Properties predicted by machine learning for real and hypothetical materials (not first-principles results)

- P3121 GeO2(10-11) on P-4m2 Ga2AsP(100) [zincblende (110)]: ML-r²SCAN+rVV10 (remark: this method failed a lab check) work of separation (WoS) 1.24 J/m2
- NiB/diamond(111) stack: ML-r2SCAN interface energy per unit area 3.20 J/m2
- tetragonal NiPd6Sn (P4/mmm): ML-r2SCAN Drude plasma frequency 3.75 eV
- RuO2(100) (P42/mnm)/PaTe(110) (Fm-3m) interface, lattice match 2: ML-r²SCAN+rVV10 (remark: this method failed a lab check) work of separation (WoS) 4.32 J/m2
- MgAl2SnP4 (Pc): ML-r2SCAN G 38.2 GPa
- HfSe3(101) (P21/m)/Ta(110) (Im-3m) interface, lattice match 4: ML-r²SCAN+rVV10 (remark: this method failed a lab check) work of separation (WoS) 3.02 J/m2
- Na6MnS4 (P63mc), S on Mn's site, in the growth that favours it most: ML-r²SCAN+rVV10 with HSE06 band edges (remark: further charges may be stable) formation energy (EF = Eg/2) 1.62 eV
- NbTe2S9 (P4/mmm): ML-r2SCAN B0 19.5 GPa
- non-crystalline Ge0.56Te0.33Si0.11: ML-r²SCAN+rVV10 (remark: a learned potential made the glass) formation energy 0.11 eV atom⁻¹
- orthorhombic CdSrTe6Zn4 (Cmme): ML-r²SCAN and r²SCAN+rVV10 ε(0) 13.7
- Hg(IO3)2 (I4/mmm): ML-r²SCAN+rVV10 B0 47.8 GPa
- non-crystalline La0.82Si0.18O1.59: ML-r2SCAN (remark: a learned potential made the glass) DC dielectric constant 22.6
- hexagonal hafnium (P63/mmc), Ir in dilute solid solution: ML-r2SCAN solution energy relative to the elemental solute -0.38 eV
- hexagonal Mg4PdPtSi2 (P-6m2): ML-r2SCAN G 61 GPa
- monoclinic GeO6Si2 (C2/c), Cl at the O position (Cl_O), under the most favorable growth conditions for the defect: ML-r²SCAN with HSE06 band edges (remark: further charges may be stable) formation energy (EF = Eg/2) 1.64 eV
- β-Al0.75Ga1.25O3/β-In0.25Ga1.75O3 on β-Al1.25In0.25Ga0.5O3(001): an ML model of a dielectric-dependent hybrid + SOC (remark: this method failed a lab check) conduction band offset ΔEc (positive if lower in β-Al0.75Ga1.25O3) -0.86 eV
- monolayer GeS on Fe(100): ML-r²SCAN+rVV10 with HSE06 band edges (remark: this method failed a lab check) φBn 0.97 eV
- amorphous Ni55W35Fe10: ML-r2SCAN (remark: a learned potential made the glass) mass density (ρ) 13.63 g/cm³
- Ta3Ni4Ru2 (I4/mmm), neutral Ni vacancy, Ni-rich: ML-r2SCAN E_form 1.85 eV
- bilayer CrCu2S4: ML-r²SCAN+rVV10 (remark: this method failed a lab check) reversible work of separation per unit interface area 0.321 J/m2
- triclinic Ca3MgN8Na6P2 (P-1): ML-r2SCAN high-frequency dielectric constant ε∞ (r2SCAN) 4.18
- Ta(100) (Im-3m)/TiSi(210) (Pnma) interface: ML-r²SCAN+rVV10 (remark: this method failed a lab check) work of separation (WoS) 3.67 J/m2
- LaGa2(10-12) (P6/mmm) deposited on BaMg2P2(10-11) (P-3m1): ML-r²SCAN+rVV10 with HSE06 band edges (remark: this method failed a lab check) φBn 0.23 eV
- non-crystalline silicon bismuth oxynitride (Si0.69Bi0.31O0.487N0.905): ML-r²SCAN with HSE06's shift (remark: a learned potential made the glass; this method failed a lab check) predicted Tauc gap 3.28 eV